Surrogate-model predictions

crystal  system  functional  remark  result
monoclinic HfO2  Li on Hf's site next to Sr on Hf's site  surrogate HSE06  shallow levels aren't counted  ε(-3/-5) − E_V 2.66 eV
baddeleyite (ZrO2)  1NN complex of a single Cd atom replacing Zr with Ca occupying one Zr site  ML-estimated HSE06  shallow levels aren't counted  energy of the 0/-1 transition above the valence band top 1.04 eV